- NbO₆SrW in P2₁/m: ML-r²SCAN+U orientation-averaged linear expansion coefficient α(300 K) 6 ppm/°C
- β-(AlₓGa₁₋ₓ)₂O₃ (x = 0.375)/β-(AlₓGa₁₋ₓ)₂O₃ (x = 0.75) heterojunction, coherently strained to (001)-oriented β-Al₀.₂₅Ga₁.₇₅O₃: an ML model of a dielectric-dependent hybrid with spin–orbit coupling (remark: this method failed a lab check) ΔE_c (β-Al₁.₅Ga₀.₅O₃ relative to β-Al₀.₇₅Ga₁.₂₅O₃) 0.7 eV
- GaIrTi₂ in F4̄3m: ML-DFT (r2SCAN) formation energy from the elements -0.7 eV atom⁻¹
- AgNa₄O₆Te in C2/c: ML-DFT (r2SCAN) modulus of rigidity 39 GPa